Surrogate-model predictions

{"formula": "Fm-3m ScS(100) on Fd-3m MgSc2S4(110)", "xc": "ML-predicted r2SCAN+rVV10", "remark": "this method failed a lab check: work of separation", "work of interfacial separation [J/m²]": 0.59}
{"formula": "Co(0001) on MgF2(100) (rutile structure)", "xc": "ML-predicted r2SCAN+rVV10", "remark": "this method failed a lab check: a work of adhesion's change between two substrates", "work of separation (WoS) [J/m²]": 0.37}
{"formula": "CaF2 (110)/MnF2 (100) interface", "xc": "ML-predicted r2SCAN+rVV10", "work of interfacial separation [J/m²]": 0.67}
{"formula": "Cu3Al (001)/TiRe (110) interface", "xc": "ML-predicted r2SCAN+rVV10", "work of interfacial separation [J/m²]": 4.05}
{"formula": "Pm-3m NbRh3(110) on I-4 ZnGa2Se4(100)", "xc": "ML-predicted r2SCAN+rVV10", "remark": "this method failed a lab check: work of separation", "work of interfacial separation [J/m²]": 1.88}
{"formula": "Pm-3m Ni3Si(110) on C2/m Nb2Se(001)", "xc": "ML-predicted r2SCAN+rVV10", "work of interfacial separation [J/m²]": 2.65}
{"formula": "Zr5Te4 (100)/Au (111) interface", "xc": "ML-predicted r2SCAN+rVV10", "work of interfacial separation [J/m²]": 1.45}
{"formula": "Sr3GeO (001)/GaAs (110) interface", "xc": "ML-predicted r2SCAN+rVV10", "work of interfacial separation [J/m²]": 1.06}
{"formula": "Rh(111) on BaO(110) (rock salt structure)", "xc": "ML-predicted r2SCAN+rVV10", "remark": "this method failed a lab check: a work of adhesion's change between two substrates", "work of separation (WoS) [J/m²]": 1.52}
{"formula": "Ti6O (0001)/SrCO3 (001) interface", "xc": "ML-predicted r2SCAN+rVV10", "remark": "this method failed a lab check: work of separation", "work of interfacial separation [J/m²]": 1.31}
{"formula": "TaSi2 (10-11)/SrCaSi (001) interface", "xc": "ML-predicted r2SCAN+rVV10", "remark": "this method failed a lab check: work of separation", "work of interfacial separation [J/m²]": 1.99}
{"formula": "Fd-3m Bi2Ru2O7(100) on Pnna GeAsSe(001)", "xc": "ML-predicted r2SCAN+rVV10", "remark": "this method failed a lab check: work of separation", "work of interfacial separation [J/m²]": 0.62}
{"formula": "Ir (111)/W5Si3 (100) interface", "xc": "ML-predicted r2SCAN+rVV10", "work of interfacial separation [J/m²]": 3.75}
{"formula": "LaPb3 (100)/TaB (010) interface", "xc": "ML-predicted r2SCAN+rVV10", "work of interfacial separation [J/m²]": 2.68}
{"formula": "CsF (100)/Cu2CdGeTe4 (001) interface", "xc": "ML-predicted r2SCAN+rVV10", "work of interfacial separation [J/m²]": 0.36}
{"formula": "Ti2C (110)/YNi2 (110) interface", "xc": "ML-predicted r2SCAN+rVV10", "work of interfacial separation [J/m²]": 4.04}